The numbers that follow are not calculations or measurements: all are machine-learned estimates of what the specified method would give. Some random noise has been added.

Here the relaxed separation work (lower of the values for leaving the impurity on the film or on the substrate) for an overlayer of TiAl(101) on TaB(111) (CrB structure) with C at a dose of 8.6e14 cm^-2 at the buried interface (remark: not checked against measurements) is given by ML-predicted r2SCAN as 3.4 J/m2.
Applied to Ru(0001) in contact with BaSO4(100) (baryte structure) across an interface containing 1.0e15 atoms/cm² of Si (remark: not checked against measurements), ML-predicted r2SCAN gives the relaxed work of separation (cost per unit area of detaching the film, with the impurity on the more favourable face) as 0.5 J/m².
Going by ML-predicted r2SCAN+rVV10, the relaxed work of separation (impurity left on the energetically preferred surface) for Cu(111) on SnO2(101) (rutile structure) with Mn impurities at 1.4e15 cm⁻² between them (remark: this method failed a lab check: a work of adhesion's change between two substrates) should be about 3.28 J/m2.
Method: ML-predicted r2SCAN+rVV10; property: film-substrate work of separation (including relaxation, with the impurity remaining on the surface where it is more stable); structure: a layer of Os(0001) on a substrate of C54-type TiSi2(010) with a sheet density of 1.1e15 N atoms per cm² sandwiched between them (remark: this method has passed no lab check, and failed one on pairs that react); value: 2.19 J/m².
The ML-predicted r2SCAN+rVV10 value of the work of adhesion (energy per area to part the interface into relaxed surfaces, leaving the impurity where the energy is lower) for rhenium diboride-type ReB2(10-10) covered first with 4.6e14 H atoms per square centimetre and then with Ir(111) (remark: this method has passed no lab check, and failed one on pairs that react) is 3.8 J/m2.
In the ML-predicted r2SCAN description of Pb(111) in contact with V-ended V2AlC(0001) (211 MAX structure) across an interface containing H at 0.56 monolayer coverage (remark: not checked against measurements), the relaxed work of adhesion is 1.64 J/m².
According to ML-predicted r2SCAN+rVV10, the relaxed separation energy per unit area for Co(0001)/rutile-type TiO2(100) with 6.2 atoms/nm² of Mn between film and substrate (remark: this method failed a lab check: a work of adhesion's change between two substrates) equals about 1.4 J/m².
With ML-predicted r2SCAN, the relaxed film-substrate work of separation for the Ru(0001)/MgGa2O4(001) (spinel structure) stack with F at an areal density of 13.0 nm^-2 between the layers (remark: not checked against measurements) is 0.21 J/m².
Note on the Rh(111)/In2O3(0001) (corundum structure) interface with Cl impurities at 1.0e15 cm⁻² (remark: not checked against measurements): work of separation (relaxed separated slabs minus the joined interface, per unit area, with the impurity on its preferred side) with ML-predicted r2SCAN is 0.4 J/m2.
For the work of separation after relaxation for TiN(001)/ZnTiO3(10-14) (ilmenite structure) with an amount of Cl equivalent to 0.58 ML between film and substrate (remark: this method failed a lab check: a work of adhesion's change between two substrates), the ML-predicted r2SCAN+rVV10 value is 0.49 J/m².
If you need the relaxed work of adhesion for Ag(001) on W-ended WC(0001) (tungsten carbide structure) with C at 12.5 atoms per nm² between them (remark: this method has passed no lab check, and failed one on pairs that react), ML-predicted r2SCAN+rVV10 gives 1.9 J/m².
Density functional theory with ML-predicted r2SCAN+rVV10 puts the relaxed separation energy per unit area for the Al(111)/HfC(110) (rock salt structure) boundary decorated with 4.4 Cl atoms per square nanometre (remark: this method has passed no lab check, and failed one on pairs that react) at 2.3 J/m².
In ML-predicted r2SCAN, the interfacial work of separation associated with NaTaO3(010) (orthorhombic perovskite structure) covered first with Cr at an areal density of 2.2 nm^-2 and then with Cu(111) (remark: not checked against measurements) is 1.2 J/m².
In the case of the CoAl(110)-on-FeB-type ZrSi(111) interface carrying 1/2 ML of B (remark: this method has passed no lab check, and failed one on pairs that react), the work of separation (relaxed, with the impurity staying on whichever surface gives the lower energy) from ML-predicted r2SCAN+rVV10 is about 3.9 J/m2.
The ML-predicted r2SCAN+rVV10 prediction for the work of adhesion (energy per area to part the interface into relaxed surfaces, leaving the impurity where the energy is lower) of NiAl(110) on CoSi(001) (FeSi structure) with 2/3 ML of S between them (remark: this method has passed no lab check, and failed one on pairs that react) is 1.29 J/m².
Result for the Li(110)/Si3N4(0001) (α-silicon nitride structure) interface with a sheet density of 6.7e14 O atoms per cm² (remark: not checked against measurements), ML-predicted r2SCAN level, interfacial work of separation (both surfaces relaxed, impurity retained by the one that binds it more strongly): 2.1 J/m².
Entry for a layer of La(111) on a substrate of B-ended Ta2B(001) (CuAl2 structure) with a sheet density of 1.0e15 Mn atoms per cm² sandwiched between them (remark: this method has passed no lab check, and failed one on pairs that react): ML-predicted r2SCAN+rVV10 relaxed work of separation = 3.9 J/m².
